# Values estimated by a neural network

1. melt-quenched amorphous gallium lanthanum oxide (La/(Ga+La) = 0.08): ML-r2SCAN meta-GGA (remark: a learned potential made the glass) form. energy -2.36 eV atom⁻¹
2. amorphous Ge25Si11Te42Se22: ML-r2SCAN+D3 (remark: a learned potential made the glass) form. energy -0.06 eV atom⁻¹
3. melt-quenched amorphous Si-La-Y-Mg-O-N (cation ratio Si:La:Y:Mg = 63:27:6:4, N/(N+O) = 0.15): ML-r2SCAN meta-GGA (remark: a learned potential made the glass) form. energy -2.90 eV atom⁻¹
4. amorphous Si54Mg29Y17 oxynitride with 22% N: ML-r2SCAN meta-GGA (remark: a learned potential made the glass) form. energy -2.64 eV atom⁻¹
5. amorphous As78Al14Ta8 oxide: ML-r2SCAN meta-GGA (remark: a learned potential made the glass) form. energy -2.12 eV atom⁻¹
6. melt-quenched amorphous Ge–As–Se (9 at.% Ge, 41 at.% As and 50 at.% Se): ML-r2SCAN+D3 (remark: a learned potential made the glass) form. energy -0.04 eV atom⁻¹
7. melt-quenched amorphous Ge–Si–Se–S (26 at.% Ge, 19 at.% Si, 6 at.% Se and 49 at.% S): ML-r2SCAN+D3 (remark: a learned potential made the glass) form. energy -0.37 eV atom⁻¹
8. amorphous Si93Ti7 oxynitride with 16% N: ML-r2SCAN meta-GGA (remark: a learned potential made the glass) form. energy -2.57 eV atom⁻¹
9. melt-quenched amorphous As–Te (49 at.% As and 51 at.% Te): ML-r2SCAN+D3 (remark: a learned potential made the glass) form. energy 0.12 eV atom⁻¹
10. melt-quenched amorphous Si-Y-O-N (cation ratio Si:Y = 85:15, N/(N+O) = 0.37): ML-r2SCAN meta-GGA (remark: a learned potential made the glass) form. energy -2.26 eV atom⁻¹
11. melt-quenched amorphous Ge–As–Sb–Te–Se (45 at.% Ge, 6 at.% As, 7 at.% Sb, 17 at.% Te and 25 at.% Se): ML-r2SCAN+D3 (remark: a learned potential made the glass) form. energy -0.01 eV atom⁻¹
12. melt-quenched amorphous SiSrOx (Si:Sr = 92:8): ML-r2SCAN meta-GGA (remark: a learned potential made the glass) form. energy -2.95 eV atom⁻¹
13. melt-quenched amorphous Ge–As–Se (26 at.% Ge, 56 at.% As and 18 at.% Se): ML-r2SCAN+D3 (remark: a learned potential made the glass) form. energy 0.01 eV atom⁻¹
14. melt-quenched amorphous Al-Si-Sc-O-N (cation ratio Al:Si:Sc = 42:31:27, N/(N+O) = 0.3): ML-r2SCAN meta-GGA (remark: a learned potential made the glass) form. energy -2.60 eV atom⁻¹
15. amorphous Te72V28 oxide: ML-r2SCAN meta-GGA (remark: a learned potential made the glass) form. energy -1.65 eV atom⁻¹
16. amorphous Sb96Sc4 oxide: ML-r2SCAN meta-GGA (remark: a learned potential made the glass) form. energy -1.82 eV atom⁻¹